Pd4Cu3Sc2 in P-3m1 / ML-DFT-r2SCAN / imaginary part of the dielectric constant at a wavelength of 633 nm 16.3
MgIr3B in P-62m / ML-DFT-r2SCAN / imaginary part of the dielectric constant at a wavelength of 633 nm 24.5
Tm2Ni4Ge3As in C2/m / ML-DFT-r2SCAN / imaginary part of the dielectric constant at a wavelength of 633 nm 14.0
Sc2CoIrIn4 in Amm2 / ML-DFT-r2SCAN / imaginary part of the dielectric constant at a wavelength of 633 nm 20.7
LaOs2P2 in P4/nmm / ML-DFT-r2SCAN / imaginary part of the dielectric constant at a wavelength of 633 nm 14.5
Ca2Pt5In5 in Pmmm / ML-DFT-r2SCAN / imaginary part of the dielectric constant at a wavelength of 633 nm 10.1
Sc2RhSn in P21/m / ML-DFT-r2SCAN / imaginary part of the dielectric constant at a wavelength of 633 nm 18.1
HfCoCSb in P-6m2 / ML-DFT-r2SCAN / imaginary part of the dielectric constant at a wavelength of 633 nm 18.4
Chevrel phase NaMo6S8 / ML-DFT-r2SCAN / imaginary part of the dielectric constant at a wavelength of 633 nm 8.9
LaInGaRu in Pmmm / ML-DFT-r2SCAN / imaginary part of the dielectric constant at a wavelength of 633 nm 20.5
Sc6SnSi2S3 in C2/m / ML-DFT-r2SCAN / imaginary part of the dielectric constant at a wavelength of 633 nm 14.7
La4Mg3CrIn6Ga4Ni2 in Pm / ML-DFT-r2SCAN / imaginary part of the dielectric constant at a wavelength of 633 nm 24.8
LaCuGa3 in I4mm / ML-DFT-r2SCAN / imaginary part of the dielectric constant at a wavelength of 633 nm 25.5
Ac7ZrTc7H65 in P6_3/mmc / ML-DFT-r2SCAN / imaginary part of the dielectric constant at a wavelength of 633 nm 2.9
ZnCu5W6 in Immm / ML-DFT-r2SCAN / imaginary part of the dielectric constant at a wavelength of 633 nm 25.6
CoZrRh2Al in Amm2 / ML-DFT-r2SCAN / imaginary part of the dielectric constant at a wavelength of 633 nm 23.1
Rh2Pd4ZnIn in Immm / ML-DFT-r2SCAN / imaginary part of the dielectric constant at a wavelength of 633 nm 22.6
Mo3Zn in P4/nmm / ML-DFT-r2SCAN / imaginary part of the dielectric constant at a wavelength of 633 nm 36.2
V2Zn in P2/m / ML-DFT-r2SCAN / imaginary part of the dielectric constant at a wavelength of 633 nm 25.6
ScInAu2Be2 in P-3m1 / ML-DFT-r2SCAN / imaginary part of the dielectric constant at a wavelength of 633 nm 19.7
Pd3Au2Si in Cmmm / ML-DFT-r2SCAN / imaginary part of the dielectric constant at a wavelength of 633 nm 15.3
ScTi15V3In3 in Cmmm / ML-DFT-r2SCAN / imaginary part of the dielectric constant at a wavelength of 633 nm 21.8
La8Sn3AsTe4 in R-3m / ML-r2SCAN+rVV10 / imaginary part of the dielectric constant at a wavelength of 633 nm 8.0
Ti4InAsN2 in P-6m2 / ML-DFT-r2SCAN / imaginary part of the dielectric constant at a wavelength of 633 nm 21.8
Sc3Ru3GeGa2 in P-62m / ML-DFT-r2SCAN / imaginary part of the dielectric constant at a wavelength of 633 nm 21.3
Sc2TiV in P4/mmm / ML-DFT-r2SCAN / imaginary part of the dielectric constant at a wavelength of 633 nm 15.1
WGa2 in Fddd / ML-DFT-r2SCAN / imaginary part of the dielectric constant at a wavelength of 633 nm 17.4
Al4Zn8Ru45W15 in C2/m / ML-DFT-r2SCAN / imaginary part of the dielectric constant at a wavelength of 633 nm 38.6
Sc8CGe3S4 in R-3m / ML-DFT-r2SCAN / imaginary part of the dielectric constant at a wavelength of 633 nm 13.2
MnCr4Te8 in R-3m / ML-r2SCAN+rVV10 / imaginary part of the dielectric constant at a wavelength of 633 nm 8.9
Ni2TiSi2 in Cmmm / ML-DFT-r2SCAN / imaginary part of the dielectric constant at a wavelength of 633 nm 19.9
ZnCo2PdSi2 in Cm / ML-DFT-r2SCAN / imaginary part of the dielectric constant at a wavelength of 633 nm 17.9